Estimated by a model fitted to DFT

{"compound": "ZrO2", "space_group": "P21/c", "system": "diffusing W interstitials in the +3 charge state, monoclinic", "method": "ML-predicted HSE06", "kinetic barrier to long-range diffusion [eV]": 2.74}
{"compound": "diamond-cubic Ge", "space_group": "Fd-3m", "system": "Ni atom occupying a Ge site paired with a Be_i interstitial", "method": "estimated HSE06", "energy lowering upon pairing, Ni_Ge(-2) + Be_i(+2) → Ni_Ge–Be_i(0) [eV]": 1.66}
{"compound": "2H-WS2", "space_group": "P63/mmc", "system": "1NN complex of Zn on the W sublattice with a single S vacancy", "method": "surrogate HSE06", "remark": "shallow levels aren't counted", "position of the -1/-2 level above the VBM [eV]": 1.04}
{"compound": "α-quartz SiO2", "space_group": "P3_221, No. 154", "system": "interstitial vanadium diffusion, singly positive", "method": "estimated r2SCAN", "migration barrier [eV]": 0.71}